Predictions of a model fitted to DFT for possibly hypothetical materials (not simulated directly).

Calculations on tetragonal Sm5Pt2Sb in #140 with ML-DFT (r2SCAN) yield an absorptive part of the interband relative permittivity at 3 eV of 9.9.

Calculations on triclinic Dy12Zn5In2Ag4Se9 in #1 with ML-r2SCAN+rVV10 yield a Young's modulus of 103 GPa.